ML estimates for known or invented materials (not simulated directly)

At the ML-DFT (r2SCAN) level, the La-Mg-Pd-Ga compound LaMgPdGa (space group F-43m, No. 216) shows an Im ε_inter at ħω = 0.5 eV of 36.2.
At the ML-DFT (r2SCAN) level, strontium copper germanide (SrCu2Ge2) (space group I4/mmm, No. 139) shows an Im ε_inter at ħω = 0.5 eV of 20.1.
At the ML-DFT (r2SCAN) level, the La-Ca-Ag compound La3CaAg2 (space group Pmc2_1, No. 26) shows an Im ε_inter at ħω = 0.5 eV of 71.
According to ML-DFT (r2SCAN), the Sc-Mn-Al-Ag compound Sc3Mn3AlAg2 (space group P-62m, No. 189) has an Im ε_inter at ħω = 0.5 eV of 68.
According to ML-DFT (r2SCAN), the Pd-Au-Zn compound PdAu4Zn (space group C2/m, No. 12) has an Im ε_inter at ħω = 0.5 eV of 54.
According to ML-DFT (r2SCAN), the Sc-Zr-Ir compound Sc5ZrIr6 (space group Cmmm, No. 65) has an Im ε_inter at ħω = 0.5 eV of 63.
According to ML-DFT (r2SCAN), the W-Sc-Al compound WScAl (space group P4/nmm, No. 129) has an Im ε_inter at ħω = 0.5 eV of 34.1.
At the ML-DFT (r2SCAN) level, ZrZn3SiSnPt4 (space group Cm, No. 8) shows an Im ε_inter at ħω = 0.5 eV of 46.